Estimates, from a fitted model

For each compound: ML-estimated Debye θ [K]; ML-estimated volume per atom [Å³/atom]; ML-estimated highest Γ-point phonon frequency [cm⁻¹]
Sr2CuTe0.87W0.13O6 | 393 12.47 770
AlReMo | 434 14.83 380
CsGa2 | 189 30.9 230
ErGeSn (P63mc, hexagonal) | 257 22.9 210
TmPd2Si2 (I4/mmm) | 316 16.48 450
GdPt0.9Fe1.1 | 237 18.21 230
P0.02Mo0.98B2 (P6/mmm, hexagonal) | 751 8.42 840
TaPtB | 373 12.43 580